* Pt15AgSi8 (I-4m2), (100) surface: ML-r2SCAN meta-GGA work function Φ 5.02 eV
* Ni3P(110) [I-4]/NaMgF3(010) [Pnma] interface: ML-r2SCAN+rVV10 (remark: this method failed a lab check) work per unit area to separate the interface into two free surfaces 0.65 J/m²